Estimates, from a fitted model

Columns: ML-estimated electron work function [eV]; ML-estimated point of fusion [K]; ML-estimated enthalpy of formation [eV per atom]; ML-estimated bulk modulus [GPa]
Pt0.19Cr0.81: 4.28 1900 -0.06 198
rhombohedral Bi1.9Sb0.1Te1.85Se1.15 (space group No. 166): 5.07 900 -0.21 40.5
Cs2SeBr6: 5.08 900 -1.1 14.1
KB6: 3.04 2100 -0.15 131
Lu0.98Ce0.02: 3.27 1900 -0.11 47.2
Zr0.95W0.05 (space group P63/mmc): 3.76 1800 -0.05 95
hexagonal Zn1.89Sn0.11N2 (space group No. 186): 4.70 1400 -0.06 146
Lu2Pd2O7: 5.10 1900 -2.1 215
Si3W2: 4.77 2300 -0.29 234
Ru0.9Rh0.1S1.96: 5.05 1800 -0.67 186
LaB5.17Al0.69: 2.86 2700 -0.55 163
Zn1.3Sn0.7N2: 4.65 1600 -0.14 140
Ga1.95Si0.05O3: 4.01 1900 -2.3 186
La0.18Sr0.82B6: 2.73 2800 -0.45 162
CrB6: 4.95 2200 -0.22 220
Zn(BiTe2)2: 4.96 870 -0.29 33.0